Within ML-DFT-r2SCAN, copper dissolved at low concentration in Sn (I41/amd, #141) is found to have a solution energy referenced to the solute's elemental chemical potential of 0.75 eV.
SrCaAg2P2 (P-3m1, #164) (T = 300 K) was studied in ML-DFT-r2SCAN, where its lattice contribution to thermal conductivity in the isotopically pure limit equals 2.61 W/mK.
Within ML-DFT-r2SCAN, the (20-1) surface plane of CuSiO3 (C2/m, #12) is found to have a N adsorption energy (r2SCAN) of 3.37 eV.
Within ML-DFT-r2SCAN, Ba2Ca4As3Cl3O12 (Cm, #8) is found to have an ion-clamped dielectric constant of 3.06.